Task: estimate the ML-r2SCAN with hybrid band edges result for the a-BN/4H-SiC heterojunction (remark: a learned potential made the glass; this method failed a lab check).
Answer: band offset CBM(BN) − CBM(4H-SiC) 2.24 eV

Task: estimate the ML-r2SCAN+rVV10 with HSE06 band edges result for a film of Sn(100) on CeO2(111).
Answer: electron injection barrier 0.82 eV